Properties predicted by machine learning (not first-principles results)

(100) monoclinic Ca2ZnSi2O7 surface (P2_1/c) by ML-r²SCAN → predicted surface gap 4.3 eV
(001) tetragonal CuAlGe2 surface (I-42d) by ML-r²SCAN+rVV10 → predicted surface gap 0.4 eV
(10-11) hexagonal Ge2(HPO3)3 surface (P6_3/m) by ML-r²SCAN → predicted surface gap 4.5 eV
(001) tetragonal NbP3O10 surface (P-4m2) by ML-r²SCAN+rVV10 → predicted surface gap 3.3 eV